Within ML-r²SCAN+rVV10, cubic Y2Ti2O7(100) deposited on cubic SnF3(100) (remark: this method failed a lab check) is found to have a work of separation of 1.20 J/m². Within ML-r²SCAN+rVV10, hexagonal SrIn2P2(10-10) deposited on cubic SrN2O6(100) (remark: this method failed a lab check) is found to have a work of separation of 0.41 J/m². Within ML-r²SCAN+rVV10, P-6m2 WC(10-10) on F-43m GaP(110) (remark: this method failed a lab check) is found to have a work of separation of 1.91 J/m². monoclinic As2Te3(100) deposited on orthorhombic SrSn(001), lattice match 2 was studied in ML-r²SCAN+rVV10 (remark: this method failed a lab check), where its work of separation equals 0.67 J/m². Within ML-r²SCAN+rVV10, I4/mmm Bi2O2Se(103) on P4/mmm CoPt(101) (remark: this method failed a lab check) is found to have a work of separation of 1.67 J/m². Within ML-r²SCAN+rVV10, cubic NaBr(100) deposited on rhombohedral KNdTe2(10-11) (remark: this method failed a lab check) is found to have a work of separation of 0.23 J/m². monoclinic Lu2WO6(100) deposited on cubic HfN(100) was studied in ML-r²SCAN+rVV10 (remark: this method failed a lab check), where its work of separation equals 2.08 J/m². Within ML-r²SCAN+rVV10, tetragonal BaTiO3(110) deposited on fluorite CaF2(110), lattice match 2 (remark: this method failed a lab check) is found to have a work of separation of 1.05 J/m². Within ML-r²SCAN+rVV10, cubic BaF2(111) deposited on rhombohedral RbDyO2(10-11) (remark: this method failed a lab check) is found to have a work of separation of 0.50 J/m². cubic AgBr(100) deposited on tetragonal CsAuCl3(112) was studied in ML-r²SCAN+rVV10 (remark: this method failed a lab check), where its work of separation equals 0.35 J/m². I-42d MgGeP2(100) on I4/mcm Ta2Si(112), fit 2 was studied in ML-r²SCAN+rVV10 (remark: this method failed a lab check), where its work of separation equals 3.18 J/m². cubic BP(100) deposited on tetragonal MnF2(110) was studied in ML-r²SCAN+rVV10 (remark: this method failed a lab check), where its work of separation equals 1.07 J/m². R-3m PdCoO2(01-15) on P63/mmc MoSe2(0001) was studied in ML-r²SCAN+rVV10 (remark: this method failed a lab check), where its work of separation equals 0.97 J/m². cubic SrCl2(111) deposited on rhombohedral Sr2NI(0001) was studied in ML-r²SCAN+rVV10 (remark: this method failed a lab check), where its work of separation equals 0.18 J/m². Within ML-r²SCAN+rVV10, R-3c Al6Ge5(11-20) on Fd-3m Ge(111) (remark: this method failed a lab check) is found to have a work of separation of 1.96 J/m². Within ML-r²SCAN+rVV10, Im-3m V(110) on Fm-3m SrTe(100), fit 2 (remark: this method failed a lab check) is found to have a work of separation of 1.26 J/m². zinc-blende ZnTe(110) deposited on chalcopyrite CuInTe2(110) was studied in ML-r²SCAN+rVV10 (remark: this method failed a lab check), where its work of separation equals 0.95 J/m². Within ML-r²SCAN+rVV10, rhombohedral RbHoS2(11-20) deposited on orthorhombic AlGaN2(100) [wurtzite (11-20)] (remark: this method failed a lab check) is found to have a work of separation of 0.95 J/m². Within ML-r²SCAN+rVV10, hexagonal AlN(0001)A deposited on tetragonal InGaAs2(001) [zincblende (100)] (remark: this method failed a lab check) is found to have a work of separation of 2.23 J/m². Within ML-r²SCAN+rVV10, rhombohedral KYS2(10-14) deposited on tetragonal AlGaAs2(100) [zincblende (110)] (remark: this method failed a lab check) is found to have a work of separation of 0.67 J/m². tetragonal Sn(100) deposited on cubic LaNi2(111) was studied in ML-r²SCAN+rVV10 (remark: this method failed a lab check), where its work of separation equals 2.32 J/m². tetragonal Sr2TiO4(001) deposited on tetragonal AgInSe2(101) was studied in ML-r²SCAN+rVV10 (remark: this method failed a lab check), where its work of separation equals 0.60 J/m². monoclinic Cu2SiSe3(010) deposited on rhombohedral Bi4Te3(10-14) was studied in ML-r²SCAN+rVV10 (remark: this method failed a lab check), where its work of separation equals 0.47 J/m². Within ML-r²SCAN+rVV10, Im-3m Li(110) on P3121 GeO2(01-11), fit 2 (remark: this method failed a lab check) is found to have a work of separation of 3.65 J/m². TaN(11-20) [P-62m] deposited on hexagonal GaN(10-10) was studied in ML-r²SCAN+rVV10 (remark: this method failed a lab check), where its work of separation equals 1.49 J/m². cubic InP(110) deposited on tetragonal BiOI(001) was studied in ML-r²SCAN+rVV10 (remark: this method failed a lab check), where its work of separation equals 0.23 J/m². Within ML-r²SCAN+rVV10, orthorhombic Ag2GeS3(100) deposited on MAX-phase Ti2GaN(0001) (remark: this method failed a lab check) is found to have a work of separation of 3.61 J/m². Within ML-r²SCAN+rVV10, c-BN(110) deposited on trigonal SrMg2As2(0001) (remark: this method failed a lab check) is found to have a work of separation of 0.59 J/m². Fm-3m HfO2(111) on P6/mmm ThNi2(10-11), fit 3 was studied in ML-r²SCAN+rVV10 (remark: this method failed a lab check), where its work of separation equals 1.91 J/m². rhombohedral Cs2O(0001) deposited on monoclinic SrAl4O7(110) was studied in ML-r²SCAN+rVV10 (remark: this method failed a lab check), where its work of separation equals 0.62 J/m². Within ML-r²SCAN+rVV10, rhombohedral ZnGeO3(0001) deposited on zircon-type ZrSiO4(100) (remark: this method failed a lab check) is found to have a work of separation of 0.76 J/m². tetragonal Sn(100) deposited on CrB-type NiB(111), lattice match 4 was studied in ML-r²SCAN+rVV10 (remark: this method failed a lab check), where its work of separation equals 1.78 J/m².